Machine-learning estimates, not calculations

orthorhombic Ru5Si3 (110) on a cubic CoGa (110) substrate was studied in ML-r²SCAN+rVV10, where its work of separation equals 4.02 J m-2.